Neural-network predictions for materials that may not exist (not simulated directly).

Calculations on crystalline HfAlN2 on HfO2, interfacial oxygen 7 nm⁻² with ML-DFT-r2SCAN (remark: a learned potential made the glass; this method failed a lab check) yield an effective work function of 4.34 eV.
With ML-r2SCAN+rVV10 with HSE06 band edges, we obtain for Os(0001) on CaWO4(112) (scheelite structure) an electron barrier of 1.61 eV.
With ML-DFT-HSE06, we obtain for lanthanum on the mercury site in AgCuHgSiS4 in I-4, #82 (remark: further charges may be stable) a transition level above valence band (+1/0) of 1.43 eV.
With ML-r2SCAN+rVV10, we obtain for Pm-3m AuZn (110)/P-1 HfZrO4 (101) [baddeleyite (-101)] (remark: this method failed a lab check) a work of separation of 1.13 J/m².